Neural-network predictions for known or invented materials (not first-principles results):

Al<sub>2</sub>GeS (I-42d), 300 K by ML-DFT (r2SCAN) => volumetric specific heat at constant volume 1.65 MJ/(m³ K)
Mg<sub>3</sub>Ta<sub>2</sub>Zn<sub>11</sub>SiO<sub>21</sub> (C2) by ML-r2SCAN+rVV10 shifted to the HSE06 gap => birefringence Δn at 589 nm 0.0161
Pb<sub>4</sub>ZrHf<sub>3</sub>O<sub>12</sub> (I4mm) by ML-DFT (r2SCAN) => compressional wave velocity 4.54 km/s
USe₂O₇ (P1̄, no. 2) by ML-r2SCAN+rVV10 => valence band DOS mass 6.0 m_e
CaAl<sub>4</sub>S<sub>7</sub> (Pmn2<sub>1</sub>), Mg at the Al position by ML-r2SCAN with HSE06 band edges (remark: further charges may be stable) => acceptor level (0/-) below E<sub>c</sub> 3.38 eV
RbZnHAu2 (P21) by ML-r2SCAN+rVV10 => splitting of the top two valence bands 0.535 eV
Pd3Se2 (R32), neutral Pd vacancy, Pd-rich by ML-DFT (r2SCAN) => change in net magnetisation 0.00 μB
ScCu<sub>2</sub>Ge<sub>2</sub>P (Ima2) by ML-r2SCAN+rVV10 => elastic modulus (E) 143 GPa